Source of all values: a machine-learned model estimating the named method's output, not calculations or measurements. Some random noise has been added.

In the case of Rh(001) deposited over Ti at a coverage of 0.80 ML on LaAlO3(10-10) (rhombohedral perovskite structure) (remark: not checked against measurements), the relaxed work of separation (impurity left on the energetically preferred surface) from ML-predicted r2SCAN is about 2.17 J/m2.
ML-predicted r2SCAN+rVV10 relaxed separation work for Rh(111) on IrO2(101) (rutile structure) with O at a coverage of 0.40 ML between them (remark: this method has passed no lab check, and failed one on pairs that react): 1.9 J/m2.
Note that the ML-predicted HSE06 pairing energy (isolated neutral defects minus neutral pair, positive if bound) for interstitial Al and the Mn-on-Si substitution side by side in silicon is 2.6 eV.
Q: What is the ML-predicted HSE06 pair stabilization energy (energy saved by combining two neutral defects into a neutral complex) for the first-neighbour pair formed by Si at a site normally held by Ge and substitutional Hf in Ge? A: about 0.1 eV.
For a pair of adjacent defects in tetragonal SrTiO3 comprising one Pd atom in an interstitial position and the Si_Sr substitutional defect (remark: all defects neutral), the defect-pair binding energy expected from ML-predicted HSE06 is about 3.56 eV.
Q: What is the ML-predicted r2SCAN interfacial work of separation for Ru(0001) bonded to BaSO4(100) (baryte structure) with Mn impurities at 9.1e14 cm⁻² in between (remark: not checked against measurements)? A: 0.84 J/m2.
What does ML-predicted r2SCAN+rVV10 give for the relaxed work of separation of Mo(110) on C-ended W2C(110) (ζ-Fe2N structure) with H at 1/4 monolayer coverage where the two meet (remark: this method has passed no lab check, and failed one on pairs that react)? about 3.9 J/m2.
For Cr at an interstitial site sitting between the amorphous Al0.6Nd0.4O1.5 film and the Si(001) surface (remark: an idealized interface; a learned potential made the glass), ML-predicted r2SCAN gives the dopant segregation energy (best interface site relative to the semiconductor interior, negative if the interface is preferred) as 0.1 eV.
We report the ML-predicted HSE06 binding energy (drop in energy from two distant neutral defects to one neutral pair) for the nearest-neighbour pair of the N_O substitutional defect and the Bi-on-Ge substitution in rutile GeO2 as 2.8 eV.
Note that the ML-predicted HSE06 binding energy (separated minus paired, all defects neutral) for a pair of adjacent defects in α-Al2O3 comprising an extra Pd atom between lattice sites and one N atom in place of a host O atom is about 4.95 eV.
